{"compound": "Be1 Mg2 S3", "space_group": "Cc, monoclinic", "system": "absolute temperature 300 K", "method": "ML-DFT-r2SCAN", "isotope-pure lattice thermal conductivity (LTC) [W/m-K]": 16.9}
{"compound": "Ni1 O3 Pd1", "space_group": "R3c, rhombohedral", "system": "(112̄0)-oriented surface", "method": "ML-DFT-r2SCAN", "specific surface energy [J m-2]": 1.74}
{"compound": "K3NaGe4O6", "space_group": "R3", "system": "(01-12) surface, from the bulk band edges", "method": "ML-DFT-r2SCAN", "VBM depth below vacuum [eV]": 2.94}
{"compound": "Al1 N1 O2 Zn2", "space_group": "P2₁, monoclinic", "system": "oxygen-on-nitrogen antisite", "method": "ML-DD-RSH-CAM", "remark": "further charges may be stable", "ε(+1/0) − Ev [eV]": 4.41}
{"compound": "Ca1 Ni2 O4", "space_group": "P2₁/m, monoclinic", "method": "ML-r²SCAN0", "εs": 11.1}
{"compound": "Bi1 O6 Rh1 Te1", "space_group": "C2/c, monoclinic", "system": "absolute temperature 300 K", "method": "ML-DFT-r2SCAN", "isotope-pure lattice thermal conductivity (LTC) [W/m-K]": 6.2}
{"compound": "C7H9NOS", "space_group": "P21/c", "method": "ML-r²SCAN+rVV10", "shear modulus [GPa]": 5.5}
{"compound": "Ga2 Te4 Zn1", "space_group": "I4̄, tetragonal", "method": "ML-HSE06 with spin-orbit coupling where it matters, averaged at 300 K, over all directions", "⟨mh*⟩ (HSE06) [mₑ]": 0.44}
{"compound": "Al2 Ca1 Ge1 In1 N5", "space_group": "P2₁, monoclinic", "system": "(101)-oriented surface", "method": "ML-DFT-r2SCAN", "specific surface energy [J m-2]": 1.68}
{"compound": "Sr3V2S6", "space_group": "P-1", "method": "ML-r²SCAN+U and PBEsol+U", "optical dielectric constant": 7.12}
{"compound": "Mg1 O3 Zn2", "space_group": "Imm2, orthorhombic", "system": "nitrogen atom occupying an oxygen lattice site, at the allowed chemical potentials that minimize its formation energy", "method": "ML-r²SCAN with HSE06 band edges", "remark": "further charges may be stable", "defect formation energy at mid-gap [eV]": 2.60}
{"compound": "Tl(0001) on NbSi2(0001) (C40 structure)", "method": "ML-r²SCAN+rVV10", "remark": "this method failed a lab check", "work of separation (WoS) [J m-2]": 1.46}